Crystal	Symmetry	System	Method	Median group velocity of heat-carrying phonons [km/s]
Co2(AsO4)Br	P2_1/m	300 K	ML-r²SCAN+U	2.5
BaY2PbO6	P2_1/m	300 K	ML-r2SCAN	2.6
Y4Ti3O12	Imm2	at 300 K	ML-r2SCAN	3.6
ordered Ba1.2Sr0.8CrTe3	P-1	300 K	ML-r2SCAN	1.5
Rb2BiMoO4(NbO4)	Ibca	300 K	ML-r2SCAN	1.7
Cu2SiS3	C2	300 K	ML-r2SCAN	3.0
MnAs4PtS8	C2/m	300 K	ML-r2SCAN	2.1
Al8C5	R-3m	300 K	ML-r2SCAN	5.6
SrGaF5	C2/c	at 300 K	ML-r2SCAN	2.6
CsSnP	P6_3mc	300 K	ML-r²SCAN+rVV10	1.6
Sr4As2Te	I-42d	300 K	ML-r²SCAN+rVV10	1.9
Li2Cd3GeSb2As2	I4/mmm	300 K	ML-r²SCAN+rVV10	1.8
Sr3Ca2Cu2P4	Amm2	300 K	ML-r2SCAN	2.7
AgAl3As2Se2	P-4m2	300 K	ML-r2SCAN	1.9
LiLa4PdO8	Cmmm	at 300 K	ML-r2SCAN	2.8
Mg2Nb3O8	C2/m	300 K	ML-r²SCAN+U	3.4
ordered Mg0.5Zn0.5S	Pmc2_1	300 K	ML-r²SCAN+rVV10	2.7
Nd2TmV3O12	Cm	300 K	ML-r2SCAN	2.6
Li2MgSiTe3Se	Pna2_1	300 K	ML-r2SCAN	1.6
Be4CdS5	P3m1	at 300 K	ML-r2SCAN	3.2
ScIn3S6	P-31c	300 K	ML-r²SCAN+rVV10	2.3
La2CaZrO6	P2_1/c	300 K	ML-r2SCAN	3.0
FeSeAsO6	P4_2nm	300 K	ML-r²SCAN+U	3.7
Mg2GeS4	Pnma	300 K	ML-r2SCAN	3.1